| Formula | Functional | Free energy of segregation to grain boundaries [eV] |
|---|---|---|
| Ba solute in Cu at 800 K | ML-r2SCAN meta-GGA | -2.27 |
| O solute in Pt at 600 K | ML-r2SCAN meta-GGA | -0.52 |
| Pd in Rh at 700 K | ML-r2SCAN meta-GGA | -0.24 |
| Br solute in Pd at 800 K | ML-r2SCAN meta-GGA | -0.73 |
| W in Pd at 750 K | ML-r2SCAN meta-GGA | -0.15 |
| Bi in W at 900 K | ML-r2SCAN meta-GGA | -2.30 |
| Nb solute in Ti at 400 K | ML-r2SCAN meta-GGA | -0.25 |
| Au in Cu at 850 K | ML-r2SCAN meta-GGA | -0.32 |